Rough figures, taken from calculations and perturbed at random

crystalline InGaZnO4, with Ga and Zn ordered in rows, mobile interstitial Si [+4] by approximate r2SCAN (remark: In r2SCAN a form with the displaced host atom further from the guest, or the host further rearranged, lies up to 0.4 eV below the lowest compact form) -> migration barrier (along [0 1 0]) 1.94 eV